ML estimates for materials that may not exist

ML-r²SCAN run on lanthanum titanium antimonide LaTi4Sb12 in Im-3, no. 204 finished: optical reflectivity R at 550 nm = 55.4 %
ML-r²SCAN run on Mg2NiNb3 intermetallic in R-3m, no. 166 finished: elastic tensor component C13 = 80 GPa
ML-r²SCAN+rVV10 run on tantalum zinc chromium boride Ta3Zn4Cr12B in Cmm2, no. 35 finished: E = 245 GPa
ML-r²SCAN run on lead zirconium oxide Pb2ZrO6 in Pbcn, no. 60, neutral oxygen vacancy (V_O) finished: vacancy-induced change in total magnetic moment = 0.000 μ_B